Estimated by a model fitted to DFT

Task: estimate the estimated r2SCAN meta-GGA result for vacancy-assisted diffusion of substitutional As on Si sites in 3C-SiC (F-43m, No. 216) (1- charge state).
Answer: migration barrier 3.78 eV